Estimated by a model fitted to DFT

TaBO₄(110) (I4₁/amd) deposited on KN₃(112) (I4/mcm) / ML-r²SCAN+rVV10 / work of separation 0.75 J/m²
Fm-3m TbTe(100) on Cmcm TaB(111) / ML-r²SCAN+rVV10 / work of separation 1.87 J/m²
P63/mmc Ta4AlC3(0001) on P63/mmc Ti3Al(20-21) / ML-r²SCAN+rVV10 / work of separation 4.69 J/m²
BaPdS₂(110) (Cmcm) deposited on AlInN₂(110) (Pmc2₁) [wurtzite (10-10)] / ML-r²SCAN+rVV10 / work of separation 1.11 J/m²
Fd-3m LuRh2(100) on P-3m1 CaCd2P2(0001) / ML-r²SCAN+rVV10 (remark: this method failed a lab check: work of separation) / work of separation 2.49 J/m²
CaMg₂As₂(0001) (P3̄m1) deposited on CaAgAs(101̄0) (P6̄2m) / ML-r²SCAN+rVV10 / work of separation 1.42 J/m²
Bi₂O₂Se(112) (I4/mmm) deposited on KrF₂(112) (I4/mmm) / ML-r²SCAN+rVV10 / work of separation 1.56 J/m²
Ru(0001) on top of PtSi(111) (MnP type) / ML-r²SCAN+rVV10 (remark: this method has passed no lab check, and failed one on pairs that react) / work of separation 3.81 J/m²
SrMg(110) (Pm3̄m) deposited on BaTiO₃(110) (P4mm) / ML-r²SCAN+rVV10 (remark: this method failed a lab check: work of separation) / work of separation 1.91 J/m²
R-3m NaTmS2(10-14) on F-43m ZnSe(110) / ML-r²SCAN+rVV10 / work of separation 0.53 J/m²
C(110) (Fd3̄m) deposited on PbF₂(111) (Fm3̄m) / ML-r²SCAN+rVV10 / work of separation 0.73 J/m²
Ni₃S₂(101̄1) (R32) deposited on CrN(100) (Fm3̄m) / ML-r²SCAN+rVV10 (remark: this method failed a lab check: work of separation) / work of separation 1.57 J/m²